Values estimated by a neural network for real and hypothetical materials (not first-principles results)

ML-r2SCAN+rVV10 with HSE06 band edges run on Cu(111) deposited on PbClF(001) (remark: this method failed a lab check) finished: n-type Schottky barrier = 0.79 eV
ML-r2SCAN+rVV10 with HSE06 band edges run on ThGe(100) deposited on tetragonal BaSnO3(210) (remark: this method failed a lab check) finished: n-type Schottky barrier = -0.45 eV
ML-r2SCAN+rVV10 with HSE06 band edges run on CuAu3(110) deposited on RbH(100) (remark: this method failed a lab check) finished: n-type Schottky barrier = 0.81 eV
ML-r2SCAN+rVV10 with HSE06 band edges run on I4/mmm Pt2Si(100) on Fm-3m Rb2O(111) (remark: this method failed a lab check) finished: n-type Schottky barrier = 2.03 eV
ML-r2SCAN+rVV10 with HSE06 band edges run on MgAu(100) deposited on CaZrO3(100) (remark: this method failed a lab check) finished: n-type Schottky barrier = 0.94 eV
ML-r2SCAN+rVV10 with HSE06 band edges run on Ti2O3(11-20) deposited on PbS(100) (remark: this method failed a lab check) finished: n-type Schottky barrier = -0.52 eV
ML-r2SCAN+rVV10 with HSE06 band edges run on BaPd(010) deposited on WS2(0001) (remark: this method failed a lab check) finished: n-type Schottky barrier = 0.31 eV
ML-r2SCAN+rVV10 with HSE06 band edges run on Ti(10-11) deposited on Ba2ZnN2(001) (remark: this method failed a lab check) finished: n-type Schottky barrier = 0.27 eV